Formula	Space group	Case	Method	Remark	Result
Sr2MnSn2O7	P-421m	-	ML-r2SCAN+U	-	mean linear thermal expansion at 300 K 10.1 ppm/K
Fe(110)/1L-MoTe2 junction	-	-	ML-r2SCAN+rVV10 with HSE06 band edges	this method failed a lab check	electron barrier 0.67 eV
β-Al0.5In0.5GaO3/β-In0.25Ga1.75O3 on β-Al0.5In0.25Ga1.25O3(010)	-	-	an ML model of a dielectric-dependent hybrid with spin–orbit coupling	this method failed a lab check	hole barrier from the first layer into the second 0.24 eV
La2TiO5(001)/La2O2Te(103)	-	-	ML-r2SCAN+rVV10 with HSE06 band edges	-	valence offset (film less substrate) -2.76 eV
Pd(001)/N-ended TaN(11−21) (ε-TaN structure) stack	-	-	ML-r2SCAN+rVV10	this method failed a lab check	work of separation 3.25 J/m²
TaLuO4	P2/c	fluorine dopant on an oxygen site, at the chemical potential limit most favorable to the defect	ML-r2SCAN with HSE06 band edges	further charges may be stable	formation energy with Fermi level in mid gap -0.73 eV
ZnS0.125Se0.375Te0.5/AlAs0.125Sb0.875 on InP(001)	-	-	ML-HSE06 with spin–orbit coupling	this method failed a lab check	electron barrier from the first layer into the second 0.09 eV
YAuSc	P-62m	neutral gold vacancy, μ_Au at the Au-rich limit	ML-r²SCAN	-	formation energy 2.88 eV